Output of a DFT surrogate for real and hypothetical materials.

According to ML-r²SCAN+rVV10, C16H10CdCl2N10Se2 (P-1) has a bulk modulus B0 of 14.1 GPa.
According to ML-HSE06, LiTbS2 (R-3m) (remark: 4f levels left out) has a predicted electronic band gap of 2.79 eV.
At the ML-r2SCAN level, CsScS₂ (R-3m, #166) shows an ε_elec from r2SCAN of 5.31.
At the ML-r²SCAN+rVV10 level, MgS (100) covered by BaSnO₃ (110) (remark: this method failed a lab check) shows an ideal work of separation of 0.97 J m-2.
At the ML-r²SCAN+rVV10 level, C₇H₁₅NO₃ (P2₁, #4) shows an average electron effective mass of 4.5 m₀.
According to ML-HSE06, the (-221) surface plane of Cu₉O₂(PO₄)₄(OH)₂ (P-1, #2) (from the bulk band edges) has an ionization energy of 7.94 eV.
At the ML-r²SCAN+rVV10 level, Ag₂ZnSnS₄ (001) covered by TaN (11-20) (P-6m2) (remark: this method failed a lab check) shows an ideal work of separation of 2.36 J m-2.
According to ML-r2SCAN, NiGa on GaN(0001) has a specific interface energy γi of 1.42 J m-2.
At the ML-r2SCAN level, a-Mo–As–Sb–Se (24 at.% Mo, 7 at.% As, 7 at.% Sb and 62 at.% Se) (remark: a learned potential made the glass) shows an ε(0) of 14.9.
At the ML-r²SCAN+rVV10 level, the ML PtTe₂/Pt (100) interface shows an ideal work of separation (unrelaxed) of 2.09 J m-2.
At the ML-r²SCAN+rVV10 level, monoclinic BiVO₄ (010) covered by SrMg₂N₂ (0001) (remark: this method failed a lab check) shows an ideal work of separation of 1.32 J m-2.
At the ML-r²SCANh level, Ba₃LaAlSiO₈ (P-1, #2) shows a static dielectric constant κ of 16.9.
According to ML-r²SCAN with HSE06 band edges, B on the Mg site (B_Mg) in MgTa₂N₄ (Fd-3m, #227) (optimal growth conditions for forming the defect) (remark: further charges may be stable) has a formation energy with the Fermi level at midgap of 0.25 eV.
At the ML-r²SCAN+rVV10 level, a-ZnAlOx (Zn:Al = 83:17) (remark: a learned potential made the glass) shows a modulus of elasticity of 92 GPa.
At the ML-r²SCAN+U level, the (10-10) surface plane of CuBiO₂ (P6₃/mmc, #194) shows an ionization energy of 4.54 eV.
According to ML-HSE06, Zr on Y's site in Y2Se3 (C2/m) (remark: further charges may be stable) has a trap level Et − Ev (+/0) of 1.73 eV.
At the ML-r2SCAN level, a-Si-Ta-O-N (cation ratio Si:Ta = 82:18, N/(N+O) = 0.4) (remark: a learned potential made the glass) shows an E_form of -2.05 eV atom⁻¹.
At the ML-r2SCAN level, Na₃V₃Ga₃Pd₄Rh₃ (Pmc2₁, #26) shows a predicted electronic band gap of 0.00 eV.
At the ML model of a dielectric-dependent hybrid + spin-orbit coupling level, the junction between Ba₀.₅Ca₀.₅Zr₀.₇₅Hf₀.₂₅O₃ and CaSnO₃, pseudomorphic on RbNbO₃(001) (remark: this method failed a lab check) shows a valence band discontinuity ΔEv (positive if higher in Ba₀.₅Ca₀.₅Zr₀.₇₅Hf₀.₂₅O₃) of 0.28 eV.
According to ML-r²SCAN+rVV10, Se (10-10) covered by Li (111) (remark: this method failed a lab check) has an ideal work of separation of 3.18 J m-2.
According to ML-r²SCAN+rVV10, Sn₂GeTe₃ (P-3m1, #164) has a predicted electronic band gap of 0.00 eV.
At the ML-HSE06 on a learned potential's paths level, Ag migration by the vacancy mechanism in Ag2ZnSiSe4 (Pc) (charge: 1, path: the easiest) shows a migration energy ΔEm of 0.45 eV.
According to ML-r²SCAN+U, MnTiWSe4 (Cm) (remark: without LO-TO splitting) has a highest-frequency Γ mode without LO–TO splitting of 296 cm⁻¹.
According to ML-r2SCAN, Co with Si in solid solution (600 K) has a free energy of solute segregation to grain boundaries of -0.29 eV.
At the ML-HSE06 + spin-orbit coupling level, GaAs0.5625Sb0.4375/In0.5Al0.5As0.9375Sb0.0625 on In0.75Al0.25As(001) (remark: this method failed a lab check) shows a valence band discontinuity ΔEv (positive if higher in GaAs₀.₅₆₂₅Sb₀.₄₃₇₅) of 0.55 eV.
At the ML-r²SCAN+rVV10 level, rhombohedral InSe (0001) covered by tetragonal ZrO₂ (001) (remark: this method failed a lab check) shows an ideal work of separation of 0.27 J m-2.
According to ML-r²SCAN with HSE06 band edges, a Mg-site vacancy (V_Mg) in MgRh₂O₄ (Fd-3m, #227) (optimal growth conditions for forming the defect) (remark: further charges may be stable) has a formation energy with the Fermi level at midgap of 1.26 eV.
At the ML model of a dielectric-dependent hybrid + spin-orbit coupling level, the junction between Ba₀.₅Pb₀.₅TiO₃ and La₀.₅Bi₀.₅ScO₃, pseudomorphic on Sr₀.₅Ca₀.₅HfO₃(001) (remark: this method failed a lab check) shows a conduction band discontinuity ΔEc (positive if higher in La₀.₅Bi₀.₅ScO₃) of 1.28 eV.
At the ML-r2SCAN level, La₂NiAg₃ (Pmm2, #25) shows a bulk modulus B0 of 65 GPa.
According to ML-HSE06, Be₂MnWO₆ (R3, #146) has a high-frequency dielectric constant ε∞ of 4.40.
According to an ML model of the study of a defect (r²SCAN, against HSE06's band edges), interstitial H in IC (P63mc) (remark: further charges may be stable) has a defect formation enthalpy at mid-gap EF under the growth conditions most favourable to the defect of 1.78 eV.
According to ML-r2SCAN, Ru3Be on amorphous HfO2 (remark: a learned potential made the glass; this method failed a lab check) has an effective work function of 4.26 eV.